Read every value below as a machine-learned estimate of what the stated method would give, not as a calculation or measurement. Some random noise has been added.

The predicted binding energy (separated minus paired, all defects neutral) for the 1NN complex of a substitutional Li atom with the Mg_Si substitutional defect in silicon, using ML-estimated HSE06, is 2.3 eV.
Note that the ML-estimated HSE06 defect-pair binding energy for the nearest-neighbour configuration of a single F atom replacing S and an adsorbed Cu atom in monolayer WS2 (remark: all defects neutral) is 0.48 eV.
For a pair of adjacent defects in bulk 2H-MoS2 comprising interstitial Na and substitutional Ga on the Mo site, ML-estimated HSE06 gives the pair binding energy (energy of the isolated neutral defects minus that of the neutral pair) as about 1.5 eV.
Here the film-substrate work of separation (including relaxation, with the impurity remaining on the surface where it is more stable) for TiN(001) deposited over H at an areal density of 8.1 nm^-2 on LaPO4(010) (monazite structure) (remark: not checked against measurements) is given by ML-estimated r2SCAN as 0.4 J/m².
With exchange and correlation described by ML-estimated HSE06, the total cluster binding energy for the vacancy-dopant cluster MgGa2V in germanium (remark: all defects neutral) is 2.8 eV.
For Rh(001) bonded to orthorhombic perovskite-type LaScO3(100) with B at a dose of 6.6e14 cm^-2 in between (remark: this method failed a lab check: a work of adhesion's change between two substrates), the ML-estimated r2SCAN+rVV10 relaxed adhesion energy (work per area to split the interface, minimized over which surface keeps the impurity) is 1.4 J/m².
The table lists the ML-estimated HSE06 pair binding energy (neutral charge states, negative if unbound) for a vacancy left by a missing Te atom immediately neighbouring one Ni atom in place of a host Te atom in monolayer MoTe2 as 0.1 eV.
Evaluating the neutral-pair binding energy for a single Nb interstitial and a single Na atom replacing Be on neighbouring sites in BeO with ML-estimated HSE06 gives 8.69 eV.
